| Compound | Theory | Remark | Electron barrier [eV] |
|---|---|---|---|
| Si(110) contacted by BaSi6, with segregated Cl | ML-r²SCAN with HSE06 band edges | this method failed a lab check | 0.6 |
| AlGaSb2(110) contacted by SrGe | ML-r²SCAN with HSE06 band edges | this method failed a lab check | 0.3 |